Estimates only: a machine-learned model predicted what each named method would give, and no value below is a calculation or measurement. Some random noise has been added.

In estimated r2SCAN, the interfacial work of separation (both surfaces relaxed, impurity retained by the one that binds it more strongly) associated with rhenium trioxide-type ReO3 (110) coated with Ir (001), with 0.69 ML of H at the boundary (remark: not checked against measurements) is about 0.2 J/m^2.
This section concerns the copper-hydrogen pair (Cu(i)–H(O)) in A-lanthanum oxide, whose pairing energy (isolated defects minus complex) for neutral defects in estimated HSE06 is about 2.96 eV.
This section concerns the Cu (111)/orthorhombic perovskite-type LaScO3 (100) junction incorporating a sheet density of 5.1e14 F atoms per cm² (remark: this method failed a lab check: a work of adhesion's change between two substrates), whose relaxed separation work (lower of the values for leaving the impurity on the film or on the substrate) in estimated r2SCAN+rVV10 is about 1.9 J/m^2.
Estimated separation energy per unit area (after relaxation, impurity kept on the side that minimizes the energy) for the CuZn (110)/rock salt-type MgO (110) stack with S impurities at 2.7e14 cm⁻² between the layers (remark: this method failed a lab check: a work of adhesion's change between two substrates) (estimated r2SCAN+rVV10): 1.4 J/m^2.
The value we adopt for the estimated HSE06 incremental binding energy (separate cluster and interstitial minus the combined complex, all neutral) of the defect in α-Ge made by adding the Co_i defect to the As3V complex is 3.1 eV.
